Machine-learning estimates, not calculations

Compound & Functional & Work of interfacial separation [J/m²] \\
\hline
AgInTe$_2$ (110) covered by Ca$_3$PN (110) & estimated r²SCAN+rVV10 & 1.23 \\